Estimated by a model fitted to DFT

* anatase TiO2 (space group I41/amd), Ca_Ti-Cl_O complex: ML-HSE06 fixed-charge binding energy for Ca_Ti(0) + Cl_O(+3) → Ca_Ti–Cl_O(+3) 0.64 eV
* zinc-blende ZnSe, W_Zn with a neighbouring V_Zn with charge +2: estimated r2SCAN migration energy 1.98 eV
* 3C-SiC, Ge_Si-Ni_i complex: surrogate HSE06 (remark: shallow levels aren't counted) thermodynamic +2/+1 level above the valence band 0.11 eV
* monoclinic HfO2, one As atom in place of a host Hf atom with Be at a site normally held by Hf as its nearest neighbour: estimated HSE06 binding energy (positive if they attract) (As_Hf(+1) + Be_Hf(-2) → As_Hf–Be_Hf(-1)) 0.97 eV
* hexagonal GaN, first-neighbour pair formed by Ge substituting for Ga and an interstitial Be atom: ML-estimated HSE06 binding energy (attraction positive) for Ge_Ga(+1) + Be_i(+2) → Ge_Ga–Be_i(+3) -1.04 eV
* MgO (space group Fm-3m), As migration by the vacancy mechanism, rock-salt, on Mg's site, paired with a vacancy of Mg, charge +1: estimated r2SCAN migration energy 3.03 eV
* monoclinic ZrO2 (space group P21/c), B occupying one Zr site and one Mg atom in place of a host Zr atom side by side: ML-HSE06 binding energy for B_Zr(+1) + Mg_Zr(0) → B_Zr–Mg_Zr(+1) 1.43 eV
* BAs (space group F-43m), +2 state of Ge on the B site paired with a B vacancy, zinc-blende: ML-estimated r2SCAN hopping barrier for long-range diffusion 4.19 eV
* β-Ga2O3, Fe occupying one Ga site adjacent to an interstitial N atom: ML-HSE06 complex binding energy, Fe_Ga(0) + N_i(-1) → Fe_Ga–N_i(-1) 0.27 eV
* α-quartz SiO2, one S atom in place of a host O atom in the first coordination shell of Sc on the Si sublattice: ML-estimated HSE06 neutral binding energy 2.2 eV
* wurtzite ZnO, In on Zn's site next to Nb on Zn's site: ML-estimated HSE06 binding energy (Fermi level at the valence band's top) -1.28 eV
* zinc-blende InP, P on In's site next to interstitial Be: estimated HSE06 (remark: shallow levels aren't counted) energy of the +2/0 transition above the valence band top 1.17 eV
* alpha-SnO (space group P4/nmm), Hf_Sn-Hf_Sn complex: surrogate HSE06 Fermi-level-dependent binding energy at the valence band's top 0.11 eV
* zinc-blende GaSb (space group F-43m), N on Sb's site next to a vacancy of Sb: surrogate HSE06 binding energy of the +1 complex 0.33 eV
* wurtzite AlN, K on Al's site next to Mn on Al's site: estimated HSE06 binding energy, neutral complex from neutral partners 1.29 eV
* LaAlO3 (space group R-3c), Sn in interstitial configuration in the 0 charge state, rhombohedral: surrogate r2SCAN migration energy 0.94 eV